Learned estimates of DFT results for known or invented materials (not first-principles results)

According to ML-DFT-r2SCAN, Ca3Cu4Y (No. 123) has an average interband ε₂ between 800 and 2500 nm of 17.2.
At the ML-DFT-r2SCAN level, Ag6SrTe4 (No. 139) shows an average interband ε₂ between 800 and 2500 nm of 2.3.
According to ML-DFT-r2SCAN, In7Sn2 (No. 162) has an average interband ε₂ between 800 and 2500 nm of 51.7.
At the ML-DFT-r2SCAN level, Fe3W2Zr (No. 123) shows an average interband ε₂ between 800 and 2500 nm of 48.8.
According to ML-DFT-r2SCAN, B2CaCo2Mn2Si2 (No. 166) has an average interband ε₂ between 800 and 2500 nm of 26.2.
At the ML-r²SCAN+rVV10 level, Ca5Hg20Te10Se2S3 (F222) shows an average interband ε₂ between 800 and 2500 nm of 4.1.
At the ML-DFT-r2SCAN level, Co8O23Si2Sr6 (No. 10) shows an average interband ε₂ between 800 and 2500 nm of 3.6.
According to ML-DFT-r2SCAN, As2Mg12Si9Ti (No. 220) has an average interband ε₂ between 800 and 2500 nm of 16.3.
According to ML-DFT-r2SCAN, Pd4MgSb (C2/m) has an average interband ε₂ between 800 and 2500 nm of 28.4.
At the ML-DFT-r2SCAN level, IrMo3Sn4Sr2 (No. 115) shows an average interband ε₂ between 800 and 2500 nm of 25.8.
According to ML-DFT-r2SCAN, Ni3PtSi2 (No. 12) has an average interband ε₂ between 800 and 2500 nm of 37.0.
According to ML-DFT-r2SCAN, CaGa3Pt12 (No. 123) has an average interband ε₂ between 800 and 2500 nm of 29.2.